Surrogate-model predictions

Crystal, Space group, Case, Functional, Remark, Result
cubic GaAs, -, Zr on Ga's site next to interstitial Cu, estimated HSE06, -, neutral binding energy 0.69 eV
α-GaN, -, substitutional Si on the N site with one Zr atom in place of a host Ga atom as its nearest neighbour, estimated HSE06, -, binding energy (Fermi level at the valence band's top) -0.89 eV
HfO2, Pca21, Sc at a Hf site beside a N atom occupying an O site, surrogate HSE06, shallow levels aren't counted, (0/-1) level measured from the valence band maximum 2.19 eV
α-quartz SiO2, -, "complex of an extra, interstitial Li atom and an extra, interstitial N atom", surrogate HSE06, shallow levels aren't counted, transition level above valence band (+3/+2) 0.2 eV
Al2O3, C2/m, "-4 state of vacancy-assisted Cd on Al sites (with V_Al), θ-phase", ML-predicted r2SCAN, -, migration barrier 2.44 eV
zinc-blende SiGe, F-43m, "Pt atom occupying a Si site paired with Y replacing a Si atom, an ordered alloy", ML-estimated HSE06, -, equilibrium binding energy at the valence band's top 0.42 eV
fcc Ni, -, Sc_Ni with a neighbouring V_Ni, surrogate r2SCAN, -, migration barrier 1.36 eV
4H-SiC, P63mc, Cl_Si-Mo_C pair, ML-HSE06, -, binding energy (positive if they attract) (Fermi level at mid-gap) 1.65 eV
silicon, -, Se_Si-F_i complex, surrogate HSE06, -, "energy lowering upon pairing, Se_Si(+1) + F_i(-1) → Se_Si–F_i(0) 1.09 eV"
baddeleyite (ZrO2), -, vacancy on the Zr sublattice immediately neighbouring substitutional Zn on the Zr site, surrogate HSE06, -, binding energy (positive if they attract) (Zn_Zr(-2) + v_Zr(0) → Zn_Zr–v_Zr(-2)) 0.74 eV
bulk hexagonal BN, -, 1NN complex of the Si-on-B substitution with the F_i defect, ML-predicted HSE06, -, energy gain upon Si_B(+1) + F_i(-1) → Si_B–F_i(0) 2.04 eV
wurtzite ZnO, P63mc, substitutional N on the O site as a nearest neighbour of one P atom in place of a host O atom, ML-HSE06, -, binding energy (positive if they attract) (between neutral defects) 1.09 eV